ML-r²SCAN+U gives OsNi$_{2}$Na$_{3}$O$_{6}$ [C2/m] (at T = 300 K) a lattice thermal conductivity κ$_{pure}$ of isotopically pure material of 8.1 W m⁻¹ K⁻¹.

ML-DFT-r2SCAN gives Mg2BeSi2O7 [P-421m] (at 300 K) a lattice thermal conductivity κ$_{pure}$ of isotopically pure material of 8.4 W m⁻¹ K⁻¹.

ML-r²SCAN+U gives Y8MnSc23O48 [P1, No. 1] (evaluated at temperature T = 300 K) a lattice thermal conductivity κ$_{pure}$ of isotopically pure material of 6.4 W m⁻¹ K⁻¹.

ML-DFT-r2SCAN predicts that Sr2Mo2O5 [Cmcm] (at 300 K) has a lattice thermal conductivity κ$_{pure}$ of isotopically pure material of 4.3 W m⁻¹ K⁻¹.

ML-DFT-r2SCAN predicts that Mg$_{5}$Na$_{6}$Rb$_{4}$Si$_{5}$O$_{20}$ [Aem2] has an isotope-pure κ$_{ph}$ at T = 300 K, averaged over directions (BTE, r2SCAN) of 1.41 W m⁻¹ K⁻¹.

ML-DFT-r2SCAN gives InSrH$_{5}$ [Pbcm] (at T = 300 K) a lattice thermal conductivity κ$_{pure}$ of isotopically pure material of 2.10 W m⁻¹ K⁻¹.

ML-DFT-r2SCAN gives RbAu(IO3)4 [P1] (at 300 K) a lattice thermal conductivity κ$_{pure}$ of isotopically pure material of 0.92 W m⁻¹ K⁻¹.

ML-DFT-r2SCAN gives NiMgSb$_{2}$O$_{7}$ [P$\bar{1}$] (at T = 300 K) a lattice thermal conductivity κ$_{pure}$ of isotopically pure material of 12.3 W m⁻¹ K⁻¹.

ML-r²SCAN+rVV10 gives RhLaBa$_{2}$S$_{5}$ [Cmc2$_{1}$] (at T = 300 K) a lattice thermal conductivity κ$_{pure}$ of isotopically pure material of 1.71 W m⁻¹ K⁻¹.

ML-DFT-r2SCAN predicts that BaCd$_{3}$S$_{4}$ [P$\bar{4}$3m] has an isotope-pure κ$_{ph}$ at T = 300 K, averaged over directions (BTE, r2SCAN) of 2.67 W m⁻¹ K⁻¹.

ML-DFT-r2SCAN predicts that Ge3H8C11IN3O5 [P-1] has an isotope-pure κ$_{ph}$ at T = 300 K, averaged over directions (BTE, r2SCAN) of 1.24 W m⁻¹ K⁻¹.

ML-r²SCAN+U gives RaCo$_{2}$P$_{2}$O$_{8}$ [R$\bar{3}$] (at T = 300 K) a lattice thermal conductivity κ$_{pure}$ of isotopically pure material of 3.8 W m⁻¹ K⁻¹.

ML-DFT-r2SCAN gives CuCoFeZrF$_{12}$ [Cc] (at T = 300 K) a lattice thermal conductivity κ$_{pure}$ of isotopically pure material of 1.52 W m⁻¹ K⁻¹.

ML-DFT-r2SCAN predicts that Ba$_{3}$P$_{2}$O$_{6}$ [P$\bar{1}$] (temperature: 300) has an isotope-pure κ$_{ph}$ at T = 300 K, averaged over directions (BTE, r2SCAN) of 0.91 W m⁻¹ K⁻¹.

ML-r²SCAN+rVV10 predicts that Sr$_{4}$NaSb$_{3}$O [I4/mcm] (at T = 300 K) has a lattice thermal conductivity κ$_{pure}$ of isotopically pure material of 1.90 W m⁻¹ K⁻¹.

ML-r²SCAN+rVV10 predicts that Gd$_{8}$Sr$_{5}$Sb$_{12}$O$_{45}$ [P2/c] has an isotope-pure κ$_{ph}$ at T = 300 K, averaged over directions (BTE, r2SCAN) of 2.56 W m⁻¹ K⁻¹.